1. MgGa2O4 (Fd-3m): ML-HSE06 electronic permittivity 3.33